Estimates for ideal, clean interfaces

Calculations on Pbcn Mo2C(010) on P21 Te2O5(001) with surrogate r²SCAN+rVV10 (remark: this method failed a lab check: work of separation) yield a work of separation of 2.3 J/m². With surrogate r²SCAN+rVV10, we obtain for Fd-3m TiW(100) [bcc (100)] on Fm-3m Cu(111) a work of separation of 3.4 J/m². Calculations on I41/amd LuPO4(110) on I4/mmm Li2CN2(101) with surrogate r²SCAN+rVV10 yield a work of separation of 0.7 J/m². With surrogate r²SCAN+rVV10, we obtain for Pnma Cr3C2(001) on R-3m NaInS2(10-14) (remark: this method failed a lab check: work of separation) a work of separation of 2.2 J/m².